Estimates, from a fitted model

For each compound: ML-estimated volume modulus [GPa]; ML-estimated atomic volume [Å³]; ML-estimated room-temperature thermal conductivity [W/(m K)]; ML-estimated hardness [gigapascals]; ML-estimated linear thermal expansion coefficient [10⁻⁶ K⁻¹]
TiSb24Se2Br8Cl3 is 24.3 31.4 0.65 1.19 21.2
Gd2FeAl2O7 is 179 11.22 2.74 10.6 6.8
La9Fe4P2O24 is 140 13.44 2.73 7.6 8.4
Se0.8S0.2 is 14.3 26.7 1.33 0.66 30.3
GaSnRh is 130 17.64 14.4 5.4 12.1
Cr2Zn3O8 is 82 12.44 2.37 5.5 11.1
B4Ru5 is 312 10.31 37.8 14.3 7.2
Ru2InC is 211 13.28 23.7 7.3 8.5
TiSeCl is 25.9 22.4 2.84 2.29 18.8
Sc5In3 is 72 23.4 3.31 3.22 13.8
ScCoBi is 96 19.44 3.54 4.65 12.7
Fe1.87Cr0.13O3 is 204 10.15 8.4 8.5 9.4
RbAsO3 is 28.2 17.48 2.18 1.52 28.6
TaNbFe2O8 is 200 11.20 3.50 8.6 6.1
Br5KSn2 is 15.4 31.9 0.498 0.411 34.2
Rb0.75K0.25Fe4Sb12 is 79 23.5 1.76 4.00 15.4
BaTiN2 is 104 16.19 5.4 7.5 10.5
VPd7 is 193 14.50 26.1 2.07 12.5
BaFeAsF is 62 20.3 2.85 3.33 16.3
Ge0.9Sn0.1Sb4Te7 is 35.6 31.1 0.74 0.67 18.7
BaZn(AsO3)2 is 56 14.95 1.49 4.53 13.7
Ge0.95Se0.97S0.03 is 35.6 22.9 1.63 1.27 14.1
Ho4CrGa12 is 87 18.34 16.0 3.84 17.1
F5K3Mn is 41.4 16.94 2.04 1.14 24.7
Yb2Hf3O9 is 177 12.24 3.27 12.4 6.9
RbIO2 (Imm2) is 22.6 22.5 1.26 1.33 35.1
Sc6O is 76 20.7 8.3 2.40 11.7
Be2Re2Se7 is 53 20.2 4.63 3.30 11.1
SbS2 is 29.3 23.6 2.02 1.21 15.8
As3.9P0.1H4NIO6 is 23.5 14.31 1.40 1.58 22.1
CsBi13I9Br3O14 is 34.8 24.1 0.73 1.40 22.2
SrY6C10O30 is 71 12.50 2.78 4.72 12.7